ML-r²SCAN gives glassy Co$_{52}$Hf$_{33}$Nb$_{15}$ (at.%) (remark: a learned potential made the glass) a density ρ of 11.42 g/cm^3.

ML-r2SCAN+rVV10 gives SiO$_{2}$–B$_{2}$O$_{3}$–Na$_{2}$O glass (60.1 mol% SiO$_{2}$, 24.5 mol% B$_{2}$O$_{3}$, 15.4 mol% Na$_{2}$O) (remark: a learned potential made the glass) a density ρ of 2.18 g/cm^3.

ML-r2SCAN+rVV10 gives GeO$_{1.56}$N$_{0.3}$ glass (remark: a learned potential made the glass) a density ρ of 4.03 g/cm^3.

ML-r2SCAN+rVV10 predicts that Si$_{0.88}$Al$_{0.12}$O$_{0.83}$N$_{0.74}$ glass (remark: a learned potential made the glass) has a density ρ of 2.77 g/cm^3.

ML-r2SCAN+rVV10 gives amorphous Zr52Si30Nb18 oxide (remark: a learned potential made the glass) a density ρ of 4.33 g/cm^3.

ML-r2SCAN+rVV10 predicts that Zn$_{9}$Te$_{46}$Se$_{45}$ glass (at.%) (remark: a learned potential made the glass) has a density ρ of 5.17 g/cm^3.

ML-r²SCAN predicts that amorphous Fe70P21B9 (remark: a learned potential made the glass) has a density ρ of 6.90 g/cm^3.

ML-r2SCAN+rVV10 predicts that Ga$_{30}$Si$_{24}$S$_{46}$ glass (at.%) (remark: a learned potential made the glass) has a density ρ of 3.11 g/cm^3.